the LaGaO3/LaAl0.75Lu0.25O3 heterojunction grown on PbZr0.5Ge0.5O3(001) was studied in an ML model of a dielectric-dependent hybrid + spin-orbit coupling (remark: this method failed a lab check), where its hole barrier from LaGaO3 into LaAl0.75Lu0.25O3 equals -0.23 eV.

Within an ML model of a dielectric-dependent hybrid + spin-orbit coupling, the β-Al0.5In0.25Ga1.25O3/β-Al0.75In0.25GaO3 heterojunction grown on β-Al0.5Ga1.5O3(−201) (remark: this method failed a lab check) is found to have a hole barrier from β-Al0.5In0.25Ga1.25O3 into β-Al0.75In0.25GaO3 of 0.11 eV.

Within an ML model of a dielectric-dependent hybrid + spin-orbit coupling, the SrSnO3/KTaO3 heterojunction grown on K0.5Ag0.5Ta0.75Sb0.25O3(001) (remark: this method failed a lab check) is found to have a hole barrier from SrSnO3 into KTaO3 of -0.44 eV.

Within an ML model of a dielectric-dependent hybrid + spin-orbit coupling, the CaZr0.75Ti0.25O3/LaGaO3 heterojunction grown on LaAl0.75In0.25O3(001) (remark: this method failed a lab check) is found to have a hole barrier from CaZr0.75Ti0.25O3 into LaGaO3 of -0.10 eV.

the BiGaO3/KNbO3 heterojunction grown on SrTiO3(001) was studied in an ML model of a dielectric-dependent hybrid + spin-orbit coupling (remark: this method failed a lab check), where its hole barrier from BiGaO3 into KNbO3 equals 0.84 eV.

PbHf0.25Ti0.75O3/KNb0.75Sb0.25O3 on Ba0.5Sr0.5TiO3(001) was studied in an ML model of a dielectric-dependent hybrid + spin-orbit coupling (remark: this method failed a lab check), where its hole barrier from PbHf0.25Ti0.75O3 into KNb0.75Sb0.25O3 equals 1.20 eV.

the CaHf0.25Ti0.75O3/SrTiO3 heterojunction grown on GdScO3(001) was studied in an ML model of a dielectric-dependent hybrid + spin-orbit coupling (remark: this method failed a lab check), where its hole barrier from CaHf0.25Ti0.75O3 into SrTiO3 equals -0.36 eV.

Within an ML model of a dielectric-dependent hybrid + spin-orbit coupling, SrZr0.25Ti0.75O3/AgTaO3 on SrTiO3(001) (remark: this method failed a lab check) is found to have a hole barrier from SrZr0.25Ti0.75O3 into AgTaO3 of -0.57 eV.

Within an ML model of a dielectric-dependent hybrid + spin-orbit coupling, β-Al0.5Ga1.5O3/β-Al0.75In0.25GaO3 on β-AlGaO3(−201) (remark: this method failed a lab check) is found to have a hole barrier from β-Al0.5Ga1.5O3 into β-Al0.75In0.25GaO3 of -0.15 eV.

the KTa0.5Sb0.5O3/KTa0.5Nb0.5O3 heterojunction grown on YScO3(001) was studied in an ML model of a dielectric-dependent hybrid + spin-orbit coupling (remark: this method failed a lab check), where its hole barrier from KTa0.5Sb0.5O3 into KTa0.5Nb0.5O3 equals -0.42 eV.

Within an ML model of a dielectric-dependent hybrid + spin-orbit coupling, the AgNbO3/CaZrO3 heterojunction grown on LaInO3(001) (remark: this method failed a lab check) is found to have a hole barrier from AgNbO3 into CaZrO3 of 1.16 eV.

Within an ML model of a dielectric-dependent hybrid + spin-orbit coupling, the LaAlO3/NaSbO3 heterojunction grown on CaSnO3(001) (remark: this method failed a lab check) is found to have a hole barrier from LaAlO3 into NaSbO3 of 0.73 eV.